Neural-network predictions for real and hypothetical materials (not calculations).

Within ML-r2SCAN+rVV10, monolayer h-BN on ZrSiTe is found to have a unrelaxed work of separation of 0.25 J/m². Within ML-r2SCAN+rVV10, Pbcn Mo2C(010) on I-42d AgGaSe2(101) (remark: this method failed a lab check) is found to have a work of separation of 2.23 J/m². Within ML-r²SCAN, Cd2Ta12Au16Cu2Ir10Ge3 in Cm, monoclinic is found to have an energy of formation of -0.33 eV per atom. Within ML-r2SCAN+rVV10, FeGd6Cl10 in P-1, triclinic (at 300 K) is found to have an isotopically pure lattice thermal conductivity of 1.24 W/(m K). a-Al0.56Zn0.44O1.28 was studied in ML-r2SCAN+rVV10 (remark: a learned potential made the glass), where its Young's modulus equals 118 GPa. Within ML-HSE, HfSc5As6 in C2/m, monoclinic is found to have an estimated band gap of 0.00 eV. Within ML-r²SCAN, AlZn2AsS2 in P3m1, trigonal is found to have an estimated band gap of 1.77 eV. Within ML-r²SCAN, Ru5MoSi4 in P4/mmm, tetragonal is found to have a bulk modulus of 283 GPa. LaCaAsTe in R3m, rhombohedral was studied in ML-HSE, where its electronic permittivity equals 8.4. Within ML-r2SCAN+rVV10 with HSE06 band edges, P42/mnm MgF2(100) on R-3m AgScO2(0001) is found to have a valence offset (film less substrate) of -6.51 eV. Ba4O3Se in P2/c, monoclinic was studied in ML-r2SCAN+rVV10, where its hole mass equals 1.17 m_e. The (102) surface of Hf4Ta5P2 in P4/mbm, tetragonal was studied in ML-r²SCAN, where its work function equals 3.78 eV. Within ML-r²SCAN, Nb3O7F in Pnma, orthorhombic is found to have a hole mass of 3.4 m_e. Pb3Sc on top of SiO2 was studied in ML-r²SCAN (remark: a learned potential made the glass), where its unrelaxed work of separation equals 0.17 J/m². a β-(AlxGa1−x)2O3 (x = 0.125)/β-Al1.25In0.25Ga0.5O3 heterostructure (substrate: β-In0.25Ga1.75O3(010)) was studied in an ML model of a dielectric-dependent hybrid+SOC (remark: this method failed a lab check), where its hole barrier from the first layer into the second equals 0.19 eV. The (001) surface of Zr2ZnGeS6 in Pnma was studied in ML-RPBE, where its adsorption energy of O by RPBE equals 1.34 eV. Within ML-r²SCAN, Zr3Pd on amorphous ZrO2 (remark: a learned potential made the glass) is found to have a unrelaxed work of separation of 3.96 J/m². BeTe(110) with a Na(100) overlayer was studied in ML-r2SCAN+rVV10 with HSE06 band edges (remark: this method failed a lab check), where its electron barrier equals 0.83 eV. The (110) surface of SnAlAgS4 in I-4, tetragonal was studied in ML-r²SCAN, where its ionization potential equals 6.30 eV. Within ML-r2SCAN+rVV10, a-Ti0.43Co0.23Si0.26O0.08 (ρ = 2.655 g/cm³) (remark: a learned potential made the glass) is found to have a Young's modulus of 188 GPa. monolayer phosphorene on Cu(111) was studied in ML-r2SCAN+rVV10, where its unrelaxed work of separation equals 1.49 J/m². Al4V in I4/m, tetragonal was studied in ML-GGA-PBEsol, where its resistivity at 300 K equals 27.1 μΩ cm. Within ML-HSEsol, AgThKAs2 in P-3m1, trigonal is found to have an estimated band gap of 1.40 eV. Within ML-r2SCAN+U, a neutral Ba vacancy in Ba2V3O8 in C2/m (Ba-rich) is found to have a defect formation energy of 5.66 eV.